Properties predicted by machine learning for known or invented materials (not simulated directly)

## CrS2Se7UZr4 (space group #1), neutral point defect v_{U}, uranium-rich environment
ML-r2SCAN+rVV10 results
defect formation enthalpy ΔH_f: 2.6 eV